Estimated by a model fitted to DFT

Be(0001) on Si-ended W5Si3(110) (W5Si3 structure) was studied in ML-predicted r2SCAN+rVV10 (remark: this method has passed no lab check, and failed one on pairs that react), where its W_sep equals 2.23 J m⁻². R-3m NaTmS2(10-14) on Pm-3m CsPbCl3(100) was studied in ML-predicted r2SCAN+rVV10, where its W_sep equals 0.68 J m⁻².